a-Ta-Hf-Si-O (cation ratio Ta:Hf:Si = 44:37:19) by ML-r2SCAN+rVV10 (remark: a learned potential made the glass) -> density (d) 7.12 g/cm³